{"compound": "Rb₄Pb₆Al₅Ir₅O₃₀(011̄2) slab", "space_group": "R3̄m, no. 166", "method": "ML-r2SCAN", "surface energy [J/m2]": 0.99}
{"compound": "melt-quenched amorphous Ti-Zr-Sr-O-N (cation ratio Ti:Zr:Sr = 47:37:16, N/(N+O) = 0.11)", "method": "ML-r2SCAN", "remark": "a learned potential made the glass", "static dielectric constant": 23.8}
{"compound": "bilayer SnSe", "method": "ML-r²SCAN+rVV10", "remark": "this method failed a lab check", "work of separation [J/m²]": 0.494}
{"compound": "AcNb2Al2", "space_group": "P63/mcm", "method": "ML-r2SCAN", "formation energy [eV/atom]": -0.13}
{"compound": "melt-quenched amorphous silicon magnesium yttrium oxide (Mg/(Si+Mg+Y) = 0.18, Y/(Si+Mg+Y) = 0.06)", "method": "ML-r2SCAN", "remark": "a learned potential made the glass", "predicted gap with tail states [eV]": 4.60}
{"compound": "Ba₅SnS₆", "space_group": "C2/m, no. 12", "method": "ML-r²SCAN+rVV10", "electron effective mass [m_e]": 0.49}
{"compound": "R-3m KHoS2(10-14) on Fm-3m GeTe(100)", "method": "ML-r²SCAN+rVV10", "remark": "this method failed a lab check", "work of separation [J/m²]": 0.57}
{"compound": "In₀.₂₅Al₀.₆₂₅Ga₀.₁₂₅As₀.₆₂₅P₀.₃₇₅–InAlP (In fraction 0.875) heterointerface grown on In₀.₂₅Ga₀.₇₅As(001)", "method": "ML-HSE06+SOC", "remark": "this method failed a lab check", "hole barrier from the first layer into the second [eV]": 0.06}
{"compound": "melt-quenched amorphous Si-Al-Y-O-N (cation ratio Si:Al:Y = 54:31:15, N/(N+O) = 0.18)", "method": "an ML model of a learned potential", "density [g/cm³]": 3.06}
{"compound": "Bi3SbS6", "space_group": "R-3m", "method": "ML-r²SCAN+rVV10", "hole mass [m_e]": 0.79}
{"compound": "amorphous Zr50Hf30La16Si4 oxide", "method": "ML-r²SCAN with HSE06's shift", "remark": "a learned potential made the glass; this method failed a lab check", "predicted Tauc gap [eV]": 5.26}
{"compound": "Ba₃MgO₄", "space_group": "Pmmm, no. 47", "method": "ML-r2SCAN", "remark": "without LO-TO splitting", "highest zone-center phonon [cm-1]": 482}
{"compound": "Pnma GeSe(100) on F-43m SiC(110), fit 2", "method": "ML-r²SCAN+rVV10 with HSE06 band edges", "valence offset (film less substrate) [eV]": 0.89}
{"compound": "NaCl(100) [Fm3̄m]/BiCuS₂(001) [Pnma] heterojunction", "method": "ML-r²SCAN+rVV10 with HSE06 band edges", "valence offset (film less substrate) [eV]": -1.92}
{"compound": "melt-quenched amorphous Mg-Al-O-N (cation ratio Mg:Al = 78:22, N/(N+O) = 0.4)", "method": "ML-r2SCAN", "remark": "a learned potential made the glass", "predicted gap with tail states [eV]": 2.20}
{"compound": "CuZnGaSe₃", "space_group": "Cm, no. 8", "system": "Li_Zn", "method": "ML-r²SCAN with HSE06 band edges", "remark": "further charges may be stable", "transition level above valence band (0/-1) [eV]": 0.08}